Rough figures, taken from calculations and perturbed at random

A vacant Si site beside Se in place of one Si atom in Si-I was studied in approximate HSE06, where its +1/0 level relative to the VBM equals 0.39 eV.
A B_N substitution next to beryllium in place of one boron atom in hexagonal BN was studied in approximate HSE06, where its binding energy (positive if they attract) (between neutral defects) equals 2.89 eV.
Migration of interstitial In in LaAlO3 (space group R-3c) (rhombohedral, charge +3) was studied in approximate r2SCAN (remark: The lowest form distorts the whole of the smaller supercell, so paths through it had only the larger one's lighter search), where its diffusion barrier (in all three dimensions) equals 1.09 eV.
The Sr_Hf-W_Hf complex in HfZrO4 (space group Pc) (an ordered alloy) was studied in approximate HSE06 (remark: the host may rearrange around Sr_Hf–W_Hf(+2)), where its transition level below conduction band (+2/0) equals 4.86 eV.
Li on Ga's site next to N on O's site in β-Ga2O3 was studied in approximate HSE06 (remark: Li_Ga–N_O(+5) has rearranged away from the named sites; the host may rearrange around Li_Ga–N_O(+5); Li_Ga–N_O(+5) may not be converged), where its binding energy at E_F = the host's own trapped hole's level equals 3.63 eV.
A fluorine interstitial beside a N_O substitution in bixbyite In2O3 (space group Ia-3) was studied in approximate HSE06 (remark: N_O–F_i(+1) can rearrange into a lower defect; the host may rearrange around N_O–F_i(+1); N_O–F_i can rearrange into a lower defect; F_i can rearrange into a lower defect), where its complex binding energy, N_O(+2) + F_i(-1) → N_O–F_i(+1) equals 1.31 eV.
Se on S moving with a neighbouring V_S with charge 0 in WS2 (space group P63/mmc) (bulk 2H) was studied in approximate HSE06 (remark: At the highest saddle the closed shell isn't the lowest electronic state; If the spin changes on the way, to 2 unpaired electrons, the barrier in r2SCAN could be as low as 3.18 eV; If the spin changes on the way, to 2 unpaired electrons, the barrier in HSE06 could be as low as 3.23 eV), where its kinetic barrier to long-range diffusion (within the (0 0 1) plane) equals 3.52 eV.
Within approximate HSE06, Cl migration by the interstitial mechanism in GeO2 (space group P42/mnm) (rutile, charge +1) is found to have a migration barrier (along [0 0 1]) of 0.68 eV.